| formula | method | remark | electron barrier height [eV] |
|---|---|---|---|
| orthorhombic Ca₂Ta₂O₇(010) contacted by Au(100), lattice match 2 | ML-r²SCAN+rVV10 with HSE06 band edges | this method failed a lab check | 1.52 |
| CuPN₂(110) contacted by LaSn₃(100) | ML-r²SCAN+rVV10 with HSE06 band edges | this method failed a lab check | 2.11 |
| MgAl₂O₄(110) contacted by Au(111) | ML-r²SCAN+rVV10 with HSE06 band edges | this method failed a lab check | 3.91 |
| Cmmm Nb5B6(010) on Pmc21 AlGaN2(010) [wurtzite (10-10)] | ML-r²SCAN+rVV10 with HSE06 band edges | this method failed a lab check | 1.80 |
| BaBr₂(100) contacted by NiSi(001) | ML-r²SCAN+rVV10 with HSE06 band edges | this method failed a lab check | 1.99 |
| MgS(100) contacted by Sb₂Te(0001) | ML-r²SCAN+rVV10 with HSE06 band edges | this method failed a lab check | 2.32 |
| Fm-3m TiN(100) on Pnnm OsP2(101), fit 2 | ML-r²SCAN+rVV10 with HSE06 band edges | this method failed a lab check | 0.78 |
| Fm-3m Ag(111) on P21/c La2SiO5(010) | ML-r²SCAN+rVV10 with HSE06 band edges | this method failed a lab check | 2.79 |
| PbSe(100) contacted by YP(100) | ML-r²SCAN+rVV10 with HSE06 band edges | this method failed a lab check | 0.02 |
| Cmcm TiSi2(021) on F-43m BeSe(110) | ML-r²SCAN+rVV10 with HSE06 band edges | this method failed a lab check | 1.43 |
| PbO(100) contacted by LaS(100) | ML-r²SCAN+rVV10 with HSE06 band edges | this method failed a lab check | -0.10 |
| Bi₂Te₂S(0001) contacted by CuAl₂(101) | ML-r²SCAN+rVV10 with HSE06 band edges | this method failed a lab check | -0.79 |